Estimated by a model fitted to DFT

- Pnma antimony selenide (100)/R3̄m cuprous chromite (11̄02) junction: ML-r2SCAN+rVV10 work of separation 0.54 J/m²
- Cmc21 Sr2Nb2O7(010) on P42/ncm AuBr(001): ML-r2SCAN+rVV10 work of separation 0.21 J/m²
- Pnma platinum silicide (101)/Ibam V₆Si₅ (011) junction: ML-r2SCAN+rVV10 work of separation 3.33 J/m²
- Fm3̄m gold (111)/I4/mcm pentaniobium trisilicide (101) junction: ML-r2SCAN+rVV10 work of separation 3.14 J/m²
- Aem2 Ta₃S₂ (010)/Cmcm hafnium digermanide (001) junction: ML-r2SCAN+rVV10 work of separation 0.75 J/m²
- P-3m1 HfTe2(0001) on Fm-3m SrF2(111): ML-r2SCAN+rVV10 (remark: this method failed a lab check: work of separation) work of separation 0.28 J/m²
- R3̄m SrZrN₂ (101̄4)/Fm3̄m lithium sulfide (110) junction: ML-r2SCAN+rVV10 work of separation 0.6 J/m²
- P6₃/mmc PtSb (101̄1)/I4̄2d copper gallium diselenide (110) junction: ML-r2SCAN+rVV10 (remark: this method failed a lab check: work of separation) work of separation 1.1 J/m²
- Bi(0001) on TiSi2(001) (C49 structure): ML-r2SCAN+rVV10 (remark: this method has passed no lab check, and failed one on pairs that react) work of separation 0.76 J/m²
- calcium (001)/titanium disilicide (001) (C49 type) stack: ML-r2SCAN+rVV10 (remark: this method has passed no lab check, and failed one on pairs that react) work of separation 1.71 J/m²
- I4/mmm diplatinum silicide (100)/P6₃/mmc technetium (0001) junction: ML-r2SCAN+rVV10 work of separation 4.11 J/m²
- Pt₃Sn (111)/orthorhombic perovskite-structured calcium titanate (001) stack: ML-r2SCAN+rVV10 (remark: this method failed a lab check: a work of adhesion's change between two substrates) work of separation 0.95 J/m²